Ir₃La₂Si₅ (Ibam), neutral iridium vacancy, Ir-rich / ML-r²SCAN / formation energy 2.7 eV
Ti₄MnN₅ (R3̄m) / ML-DFT-LDA / shear modulus 184 GPa